Estimated by a model fitted to DFT

## film of HfSi(001) on YRh2(110)
surrogate r2SCAN+rVV10 results
work of separation: 3.6 J/m²

## film of Cs2PtCl6(110) on cubic ZrO2(110)
surrogate r2SCAN+rVV10 results
work of separation: 0.4 J/m²

## film of Cu3Au(110) on K2Se(110)
surrogate r2SCAN+rVV10 results
remark: this method failed a lab check: work of separation
work of separation: 1 J/m²

## Pna21 CdP2(100) on Cmcm Ta3N5(110)
surrogate r2SCAN+rVV10 results
work of separation: 1 J/m²